Rough figures, taken from calculations and perturbed at random.

For the pairing energy ((La_Zr–H_i)^0 from La_Zr^- + H_i^+, > 0 is attractive) for La on Zr's site next to interstitial H in ZrSiO4 (I41/amd), the approximate HSE value is 0.67 eV.
In the approximate HSE description of a calcium–hydrogen defect pair (Ca_Zr–H_i) in monoclinic ZrO2, the pairing energy (Fermi energy at the conduction band edge, > 0 is attractive) is about -0.31 eV.
Property: pairing energy ((Va_Si–F_i)^0 from Va_Si^- + F_i^+, > 0 is attractive); system: a vacancy–fluorine defect pair (Va_Si–F_i) in diamond cubic Si (Fd-3m, cubic); approximate HSE value: 2.80 eV.
The predicted pairing energy ((Va_Al–Va_N)^2+ from Va_Al^+ + Va_N^+, > 0 is attractive) for a vacancy of Al next to a vacancy of N in wurtzite AlN (P63mc) (remark: v_Al can rearrange into a lower defect), using approximate r²SCAN, is 2.4 eV.
The approximate HSE pairing energy ((Ga_Cd–Na_Cd)^0 from Ga_Cd^+ + Na_Cd^-, > 0 is attractive) for a gallium–sodium defect pair (GaCd–NaCd) in zinc-blende CdTe is 0.5 eV.
Approximate HSE pairing energy ((Te_Si–Si_i)^0 from Te_Si^0 + Si_i^0, > 0 is attractive) for a tellurium–silicon defect pair (Te_Si–Si_i) in diamond cubic Si (remark: the host may rearrange around Te_Si–Si_i(0)): 2.7 eV.
With the approximate PBE0 functional, the pairing energy ((Al_Si–O_N)^2- from Al_Si^- + O_N^-, > 0 is attractive) for an aluminum–oxygen defect pair (AlSi–ON) in Si2N2O (Cmc21, orthorhombic) (remark: the host may rearrange around Al_Si–O_N(-2)) works out to -0.2 eV.
With the approximate r²SCAN functional, the pairing energy ((C_O–Va_O)^- from C_O^2- + Va_O^+, > 0 is attractive) for a carbon–vacancy defect pair (CO–VO) in monoclinic HfO2 (P21/c, monoclinic) works out to 1.53 eV.
The approximate HSE number for the pairing energy (Fermi energy at the conduction band edge, > 0 is attractive) of La on Zr's site next to Ti on Hf's site in HfZrO4 (Pc, an ordered alloy) is -0.07 eV.
Question: For a calcium–vacancy defect pair (CaZr–VO) in monoclinic ZrO2 (remark: the host may rearrange around Ca_Zr–v_O(+2); a lower state of Ca_Zr–v_O(+2) may be missing; the host may rearrange around Ca_Zr(0)), what is the pairing energy ((Ca_Zr–Va_O)^2+ from Ca_Zr^0 + Va_O^2+, > 0 is attractive) in approximate HSE? Answer: about 1.1 eV.
Estimated pairing energy ((C_Al–C_O)^5+ from C_Al^+ + C_O^4+, > 0 is attractive) for a carbon–carbon defect pair (CAl–CO) in α-Al2O3 (remark: C_Al–C_O(+5) may not be converged; the host may rearrange around C_Al–C_O(+5); C_O(+4) may not be converged; a level of C_Al–C_O may be missing) (approximate PBE0): 3.17 eV.
The entry for Si on As's site next to interstitial H in cubic BAs (F-43m) records the approximate r²SCAN pairing energy ((Si_As–H_i)^0 from Si_As^- + H_i^+, > 0 is attractive) as 2.11 eV.
Evaluating the pairing energy ((C_O–Y_Hf)^3- from C_O^2- + Y_Hf^-, > 0 is attractive) for a carbon–yttrium defect pair (CO–YHf) in ordered Hf0.5Zr0.5O2 (Pc, monoclinic, ordered alloy phase) with approximate r²SCAN gives about -0.70 eV.
This section concerns a magnesium–nitrogen defect pair (MgZr–NO) in m-ZrO2 (remark: the host may rearrange around N_O(+3)), whose pairing energy ((Mg_Zr–N_O)^+ from Mg_Zr^2- + N_O^3+, > 0 is attractive) in approximate PBE0 is about 2.57 eV.
In approximate HSE, the pairing energy (Fermi energy at the valence band edge, > 0 is attractive) associated with a hafnium–vacancy defect pair (HfAl–VO) in alpha-Al2O3 is about -1.26 eV.
In approximate HSE, the pairing energy ((C_Ga–H_i)^0 from C_Ga^+ + H_i^-, > 0 is attractive) associated with a carbon–hydrogen defect pair (C_Ga–H_i) in wurtzite GaN (P63mc, hexagonal) is about 3.00 eV.
For a carbon–vacancy defect pair (CO–VO) in alpha-Al2O3, approximate PBE0 gives the pairing energy ((C_O–Va_O)^+ from C_O^0 + Va_O^+, > 0 is attractive) as 1.51 eV.
The pairing energy ((C_N–O_N)^+ from C_N^0 + O_N^+, > 0 is attractive) obtained with approximate HSE for a carbon–oxygen defect pair (CN–ON) in cubic BN is 0.22 eV.
